Estimates, from a fitted model

# ML-estimated volume per atom [Å³ per atom]; ML-estimated melting point [K]
Hg2CBr2O2 = 23, 510
TaFeB = 11.0, 2400
H2CBr = 14.7, 250
Eu2TeI2O3 (space group I4/m, No. 87) = 24, 1400
Na0.7Li3.3H8N4 = 8.8, 600
Ag3Tl2Sb3O12 = 13.9, 1200
GdSn3B3Ru2 = 15.7, 1600
HfP4S12 = 25, 780